Ta2FeSnS4 in P-42m, #111 by ML-r2SCAN+U (remark: without LO-TO splitting) -> top zone-centre optical mode 395 1/cm
FrKMnCl4 in P21/m, #11 by ML-r2SCAN+U (remark: without LO-TO splitting) -> top zone-centre optical mode 304 1/cm
NaPbInF6 in P42nm, #102 by ML-r2SCAN meta-GGA (remark: without LO-TO splitting) -> top zone-centre optical mode 490 1/cm
Li2ThSe3 in C2/m, #12 by ML-r2SCANh (remark: without LO-TO splitting) -> top zone-centre optical mode 270 1/cm
Ba2SrCaSb2S in Immm by ML-r2SCAN+rVV10 (remark: without LO-TO splitting) -> top zone-centre optical mode 335 1/cm
Hg2TeO3 in Pma2, #28 by ML-r2SCAN+rVV10 (remark: without LO-TO splitting) -> top zone-centre optical mode 721 1/cm
Al16C8TeS7 in I-4, #82 by ML-r2SCAN+rVV10 (remark: without LO-TO splitting) -> top zone-centre optical mode 757 1/cm
KNaSi10O21 in P2/c, #13 by ML-r2SCAN meta-GGA (remark: without LO-TO splitting) -> top zone-centre optical mode 1265 1/cm
Sr6SeS5 in C2/m, #12 by ML-r2SCAN+rVV10 (remark: without LO-TO splitting) -> top zone-centre optical mode 243 1/cm
InAgSb2F13 in P-1, #2 by ML-r2SCAN+rVV10 (remark: without LO-TO splitting) -> top zone-centre optical mode 665 1/cm
AgNbO3 in R3c, #161 by ML-r2SCAN meta-GGA (remark: without LO-TO splitting) -> top zone-centre optical mode 892 1/cm
BaSrLuBiO6 in F-43m, #216 by ML-r2SCAN meta-GGA (remark: without LO-TO splitting) -> top zone-centre optical mode 728 1/cm
Zr13Sc3N5 in Cmcm by ML-r2SCAN meta-GGA (remark: without LO-TO splitting) -> top zone-centre optical mode 524 1/cm
RbNa2VO4 in I-42m, #121 by ML-PBEsol+U (remark: without LO-TO splitting) -> top zone-centre optical mode 820 1/cm
KV3O7 in C2/m, #12 by ML-r2SCAN meta-GGA (remark: without LO-TO splitting) -> top zone-centre optical mode 980 1/cm
La3AgSiSe7 in P63, #173 by ML-r2SCAN+rVV10 (remark: without LO-TO splitting) -> top zone-centre optical mode 428 1/cm
apatite-type Sr5(AsO4)3F by ML-r2SCAN meta-GGA (remark: without LO-TO splitting) -> top zone-centre optical mode 873 1/cm
Ca6La(CN2)2N3 in P21212, #18 by ML-r2SCAN meta-GGA (remark: without LO-TO splitting) -> top zone-centre optical mode 2133 1/cm
LiPtF5 in Pbcm, #57 by ML-r2SCAN meta-GGA (remark: without LO-TO splitting) -> top zone-centre optical mode 670 1/cm
KCuF6 in R-3, #148 by ML-r2SCAN meta-GGA (remark: without LO-TO splitting) -> top zone-centre optical mode 632 1/cm
CdCr6O16 in P2/m, #10 by ML-r2SCAN+U (remark: without LO-TO splitting) -> top zone-centre optical mode 1073 1/cm
Zn3NbN3 in Cmcm, #63 by ML-r2SCAN meta-GGA (remark: without LO-TO splitting) -> top zone-centre optical mode 775 1/cm
Ga3HfBr7 in Cmcm by ML-r2SCAN+rVV10 (remark: without LO-TO splitting) -> top zone-centre optical mode 231 1/cm
Li4V6Cu13O26F8 in P-1, #2 by ML-r2SCAN meta-GGA (remark: without LO-TO splitting) -> top zone-centre optical mode 940 1/cm
Ba2Zn2TiN4 in P42/mcm, #132 by ML-r2SCAN+rVV10 (remark: without LO-TO splitting) -> top zone-centre optical mode 752 1/cm
PdBiSeO6 in Cc, #9 by ML-r2SCAN meta-GGA (remark: without LO-TO splitting) -> top zone-centre optical mode 726 1/cm
Ti3SiAgTe4Au3O24 in P-1, #2 by ML-r2SCAN meta-GGA (remark: without LO-TO splitting) -> top zone-centre optical mode 870 1/cm
NaHoF4 in I41/a, #88 by ML-r2SCAN0 (remark: without LO-TO splitting) -> top zone-centre optical mode 467 1/cm
LiZn3NbO6 in R-3c, #167 by ML-r2SCAN meta-GGA (remark: without LO-TO splitting) -> top zone-centre optical mode 768 1/cm
CaF3 in Pmmn by ML-r2SCAN meta-GGA (remark: without LO-TO splitting) -> top zone-centre optical mode 478 1/cm
ZnCdS2 in Pna21, #33 by ML-r2SCAN meta-GGA (remark: without LO-TO splitting) -> top zone-centre optical mode 323 1/cm
Ba2RaSrO7 in Pmma, #51 by ML-r2SCAN meta-GGA (remark: without LO-TO splitting) -> top zone-centre optical mode 927 1/cm